Rough figures, taken from calculations and perturbed at random.

At the approximate dielectric-dependent hybrid + spin-orbit coupling level, the barrier height for holes going from the first layer to the second layer for the β-Al₁.₂₅In₀.₂₅Ga₀.₅O₃/β-(Al₀.₃₇₅Ga₀.₆₂₅)₂O₃ heterojunction grown on β-Al₁.₂₅In₀.₂₅Ga₀.₅O₃(2̄01) (remark: this method failed a lab check: barrier for holes) is about 0.21 eV.
Property: (+1/+2) level relative to the valence band maximum; system: N on O's site next to interstitial H in rutile SnO2 (P42/mnm); approximate hybrid DFT (HSE06) value: 0.47 eV.
The approximate r2SCAN with HSE06 band edges value of the Schottky barrier height for holes for the interface between WSi₂ and AlN (101̄0) (remark: this method failed its lab check) is 3.3 eV.
Property: Schottky barrier height for holes; system: a L12 ScRh₃ (110) contact to orthorhombic Sn₂S₃ (101) (remark: this method failed a lab check: a barrier's change between two metals on one substrate); approximate r2SCAN+rVV10 with HSE06 band edges value: 1.19 eV.
For the metastable (+2/+3) level's depth below the conduction band minimum of a pair made of a carbon dopant on an oxygen site and a magnesium dopant on a hafnium site (C_O–Mg_Hf) in hafnium oxide HfO₂ (Pca2₁), approximate hybrid DFT (HSE06) yields 3.9 eV.
For the Eb (neutral defects, energy cost of separating the pair) of a pair made of a strontium dopant on a lanthanum site and a zirconium dopant on a lanthanum site (Sr_La–Zr_La) in hexagonal La₂O₃ (P3̄m1) (remark: a level of Zr_La(0) may be missing), approximate hybrid DFT (HSE06) yields 4.73 eV.
The approximate DFT (r2SCAN) number for the vacancy–solute binding energy (positive values indicate attraction) of diffusion of the Cu_Rh-V_Rh complex in Rh is about 0.00 eV.
The approximate hybrid DFT (HSE06) metastable (+4/+5) level relative to the valence band maximum for S on O's site next to Sn on Ga's site in β-Ga2O3 (C2/m) (remark: S_O–Sn_Ga(+5) may not be converged) is 2.2 eV.
The metastable (−1/0) level's depth below the conduction band minimum for a vacancy of O next to interstitial H in theta-Al2O3 (C2/m), according to approximate hybrid DFT (HSE06), is 0.94 eV.
Property: solute segregation energy at the strongest trapping site; system: vanadium in Mo at 500 K; approximate DFT (r2SCAN) value: about -0.10 eV.
Method: approximate hybrid DFT (HSE06); property: metastable (+1/+2) level's depth below the conduction band minimum; structure: a pair made of an arsenic dopant on a silicon site and a fluorine dopant on an oxygen site (As_Si–F_O) in low quartz (O₂Si); value: about 6.10 eV.
For a-HfSiO₄ with a crystalline WAlN₂ metal gate, interfacial oxygen 4.5 nm⁻² (remark: a learned potential made the glass), the unrelaxed work of separation expected from approximate DFT (r2SCAN) is about 3.8 J m⁻².
